| Crystal | Space group | Method | Result |
|---|---|---|---|
| Ge₂NiSe₄O₁₀Cl₂ | P-1 | ML-DFT-HSE06 | optical dielectric constant 3.40 |
| SrGd6Si3Bi2O19 | Cc | ML-r2SCANh | optical dielectric constant 3.86 |
| MoBe₄C₃ | P6₃/mmc | ML-DFT-r2SCAN | high-frequency dielectric constant ε_∞ (r2SCAN) 12.0 |
| C₈H₆N₂O₂ | P-1 | ML-DFT-r2SCAN | high-frequency dielectric constant ε_∞ (r2SCAN) 3.19 |
| RaGd₂S₄ | Cmcm | ML-PBE0 | optical dielectric constant 5.29 |
| Sr₂Al₂Zn₄Si₂O₁₃ | P-1 | ML-DFT-r2SCAN | optical dielectric constant 2.96 |
| Ac₂Hf₂O₅S₂ | I4/mmm | ML-DFT-r2SCAN | high-frequency dielectric constant ε_∞ (r2SCAN) 4.75 |
| K2CdSnSeS3 | C2/c | ML-DFT-r2SCAN | optical dielectric constant 4.39 |
| AgAlGe₂P₄ | I-42m | ML-HSE06+D3 | optical dielectric constant 11.0 |
| boron monoselenide | P6₃/mmc | ML-DFT-HSE06 | optical dielectric constant 6.42 |
| Bi₃(SO₆)(NdO₃) | P6₃ | ML-DFT-r2SCAN | optical dielectric constant 4.59 |
| Na₂SnMoO₆ | P2₁/c | ML-DFT-HSE06 | optical dielectric constant 4.67 |
| silver(I) chloride | P6₃mc | ML-DFT-r2SCAN | high-frequency dielectric constant ε_∞ (r2SCAN) 3.73 |
| ZnAlSbTe | R3m | ML-r2SCAN and r2SCAN+rVV10 | optical dielectric constant 9.0 |
| SrFeSi₂Pb₂O₈ | P2/m | ML-DFT-HSE06 | optical dielectric constant 3.73 |
| Ba2CdHgTe2Se2 | P2 | ML-DFT-HSE06 | optical dielectric constant 6.73 |